Output of a DFT surrogate for known or invented materials

ML-HSE06 + spin-orbit coupling gives the Ga0.5In0.5As/Mg0.8125Zn0.1875Se interface (substrate: ZnTe(001)) (remark: this method failed a lab check) a band offset VBM(In0.5Ga0.5As) − VBM(Zn0.1875Mg0.8125Se) of 1.6 eV.

ML-HSE06 + spin-orbit coupling predicts that the Al0.125Ga0.875As0.5625Sb0.4375/Al0.4375In0.5625As interface (substrate: In0.8125Ga0.1875As(001)) (remark: this method failed a lab check) has a band offset VBM(Al0.125Ga0.875As0.5625Sb0.4375) − VBM(In0.5625Al0.4375As) of 0.5 eV.

ML-HSE06 + spin-orbit coupling gives the Ga0.6875In0.3125P/GaP0.25As0.75 interface (substrate: GaAs(001)) (remark: this method failed a lab check) a band offset VBM(In0.3125Ga0.6875P) − VBM(GaAs0.75P0.25) of -0.3 eV.

ML-HSE06 + spin-orbit coupling gives AlAs0.375Sb0.625/InAs0.5P0.5 on InP(001) (remark: this method failed a lab check) a band offset VBM(AlAs0.375Sb0.625) − VBM(InAs0.5P0.5) of 0.3 eV.

ML-HSE06 + spin-orbit coupling predicts that In0.1875Ga0.8125As/In0.625Al0.375As0.25P0.75 on InP(001) (remark: this method failed a lab check) has a band offset VBM(In0.1875Ga0.8125As) − VBM(In0.625Al0.375As0.25P0.75) of 0.5 eV.

ML-HSE06 + spin-orbit coupling gives the Ga0.8125In0.1875As/AlP0.125As0.875 interface (substrate: GaAs(001)) (remark: this method failed a lab check) a band offset VBM(In0.1875Ga0.8125As) − VBM(AlAs0.875P0.125) of 0.7 eV.

ML-HSE06 + spin-orbit coupling gives the In0.375Al0.625P0.9375Sb0.0625/AlSb0.875P0.125 interface (substrate: GaSb(001)) (remark: this method failed a lab check) a band offset VBM(In0.375Al0.625P0.9375Sb0.0625) − VBM(AlP0.125Sb0.875) of -0.3 eV.

ML-HSE06 + spin-orbit coupling gives GaSb/In0.6875Al0.3125As0.625P0.375 on In0.1875Al0.8125Sb(001) (remark: this method failed a lab check) a band offset VBM(GaSb) − VBM(In0.6875Al0.3125As0.625P0.375) of 0.6 eV.

ML-HSE06 + spin-orbit coupling gives In0.5Al0.1875Ga0.3125As/CdTe on In0.75Al0.25As(001) (remark: this method failed a lab check) a band offset VBM(In0.5Al0.1875Ga0.3125As) − VBM(CdTe) of -0.3 eV.

ML-HSE06 + spin-orbit coupling predicts that the AlP0.125As0.875/AlAs interface (substrate: Si0.6875Ge0.3125(001)) (remark: this method failed a lab check) has a band offset VBM(AlAs0.875P0.125) − VBM(AlAs) of -0.1 eV.

ML-HSE06 + spin-orbit coupling predicts that the InP/Ga0.3125Al0.6875As interface (substrate: InP(110)) (remark: this method failed a lab check) has a band offset VBM(InP) − VBM(Al0.6875Ga0.3125As) of -0.2 eV.

ML-HSE06 + spin-orbit coupling gives the MgTe0.1875Se0.8125/CdSe interface (substrate: GaSb(110)) (remark: this method failed a lab check) a band offset VBM(MgSe0.8125Te0.1875) − VBM(CdSe) of -0.4 eV.

ML-HSE06 + spin-orbit coupling predicts that the Al0.75In0.25As/Ga0.875Al0.125As interface (substrate: GaAs0.75P0.25(001)) (remark: this method failed a lab check) has a band offset VBM(In0.25Al0.75As) − VBM(Al0.125Ga0.875As) of -0.2 eV.

ML-HSE06 + spin-orbit coupling predicts that GaAs0.125Sb0.875/ZnSe on InP(001) (remark: this method failed a lab check) has a band offset VBM(GaAs0.125Sb0.875) − VBM(ZnSe) of 1.5 eV.

ML-HSE06 + spin-orbit coupling gives the Ga0.3125In0.6875As/Al0.8125In0.1875Sb interface (substrate: InAs0.75P0.25(001)) (remark: this method failed a lab check) a band offset VBM(In0.6875Ga0.3125As) − VBM(In0.1875Al0.8125Sb) of -0.4 eV.

ML-HSE06 + spin-orbit coupling gives the Al0.9375Ga0.0625As0.3125P0.6875/In0.8125Al0.1875As0.25P0.75 interface (substrate: InP(001)) (remark: this method failed a lab check) a band offset VBM(Al0.9375Ga0.0625As0.3125P0.6875) − VBM(In0.8125Al0.1875As0.25P0.75) of -0.1 eV.

ML-HSE06 + spin-orbit coupling predicts that Ge/MgS0.9375Te0.0625 on Si0.53125Ge0.46875(001) (remark: this method failed a lab check) has a band offset VBM(Ge) − VBM(MgS0.9375Te0.0625) of 2.3 eV.

ML-HSE06 + spin-orbit coupling gives Mg0.25Zn0.75O/In0.1875Ga0.8125N on GaN(10−10) (remark: this method failed a lab check) a band offset VBM(Mg0.25Zn0.75O) − VBM(In0.1875Ga0.8125N) of -0.3 eV.

ML-HSE06 + spin-orbit coupling gives the Cd0.125Zn0.875Se/GaP0.5As0.5 interface (substrate: Zn0.875Cd0.125Se(001)) (remark: this method failed a lab check) a band offset VBM(Zn0.875Cd0.125Se) − VBM(GaAs0.5P0.5) of -0.7 eV.

ML-HSE06 + spin-orbit coupling predicts that the In0.1875Al0.625Ga0.1875N/Zn0.625Mg0.375O interface (substrate: Cd0.0625Zn0.9375O(0001)) (remark: this method failed a lab check) has a band offset VBM(In0.1875Al0.625Ga0.1875N) − VBM(Mg0.375Zn0.625O) of 0.1 eV.

ML-HSE06 + spin-orbit coupling predicts that the Ga0.0625In0.9375P/Zn0.375Hg0.625Se interface (substrate: ZnTe(001)) (remark: this method failed a lab check) has a band offset VBM(In0.9375Ga0.0625P) − VBM(Hg0.625Zn0.375Se) of 0.0 eV.

ML-HSE06 + spin-orbit coupling predicts that the In0.375Al0.625As0.6875Sb0.3125/Ga0.5625In0.4375As interface (substrate: GaAs0.25P0.75(001)) (remark: this method failed a lab check) has a band offset VBM(In0.375Al0.625As0.6875Sb0.3125) − VBM(In0.4375Ga0.5625As) of 0.2 eV.

ML-HSE06 + spin-orbit coupling predicts that CdSe/In0.5625Ga0.4375As on ZnTe(001) (remark: this method failed a lab check) has a band offset VBM(CdSe) − VBM(In0.5625Ga0.4375As) of -0.9 eV.

ML-HSE06 + spin-orbit coupling gives the Al0.625In0.375As/Ga0.9375In0.0625Sb interface (substrate: GaSb(110)) (remark: this method failed a lab check) a band offset VBM(In0.375Al0.625As) − VBM(In0.0625Ga0.9375Sb) of -0.8 eV.

ML-HSE06 + spin-orbit coupling gives In0.5Ga0.5As/In0.1875Al0.75Ga0.0625As on InP(001) (remark: this method failed a lab check) a band offset VBM(In0.5Ga0.5As) − VBM(In0.1875Al0.75Ga0.0625As) of 0.3 eV.

ML-HSE06 + spin-orbit coupling predicts that the Ga0.6875In0.3125As/In0.4375Al0.375Ga0.1875As interface (substrate: InP(001)) (remark: this method failed a lab check) has a band offset VBM(In0.3125Ga0.6875As) − VBM(In0.4375Al0.375Ga0.1875As) of 0.3 eV.

ML-HSE06 + spin-orbit coupling predicts that the Sn0.0625Si0.9375/In0.0625Ga0.9375As0.875Sb0.125 interface (substrate: Ge(001)) (remark: this method failed a lab check) has a band offset VBM(Si0.9375Sn0.0625) − VBM(In0.0625Ga0.9375As0.875Sb0.125) of -0.2 eV.

ML-HSE06 + spin-orbit coupling predicts that the In0.9375Al0.0625As0.9375Sb0.0625/GaSb0.9375As0.0625 interface (substrate: In0.75Ga0.25Sb(001)) (remark: this method failed a lab check) has a band offset VBM(In0.9375Al0.0625As0.9375Sb0.0625) − VBM(GaAs0.0625Sb0.9375) of -0.4 eV.

ML-HSE06 + spin-orbit coupling gives the Al0.3125In0.6875P/Al0.5Ga0.5As0.75P0.25 interface (substrate: InP(001)) (remark: this method failed a lab check) a band offset VBM(In0.6875Al0.3125P) − VBM(Al0.5Ga0.5As0.75P0.25) of -0.4 eV.

ML-HSE06 + spin-orbit coupling predicts that the Ga0.0625In0.9375As/Zn0.3125Hg0.6875S interface (substrate: InP(001)) (remark: this method failed a lab check) has a band offset VBM(In0.9375Ga0.0625As) − VBM(Hg0.6875Zn0.3125S) of 0.8 eV.

ML-HSE06 + spin-orbit coupling predicts that the Ge0.8125Si0.1875/Ge0.28125Si0.71875 interface (substrate: Ge(110)) (remark: this method failed a lab check) has a band offset VBM(Si0.1875Ge0.8125) − VBM(Si0.71875Ge0.28125) of 0.3 eV.

ML-HSE06 + spin-orbit coupling gives the CdSe/Cd0.4375Zn0.5625Te interface (substrate: Cd0.375Mg0.625Se(001)) (remark: this method failed a lab check) a band offset VBM(CdSe) − VBM(Zn0.5625Cd0.4375Te) of -0.9 eV.